Estimated by a model fitted to DFT

estimated r²SCAN+rVV10 predicts that SrUO4(01-12) (R-3m) on a La4O4Se3(100) (Amm2) substrate has a work of separation of 0.7 J/m².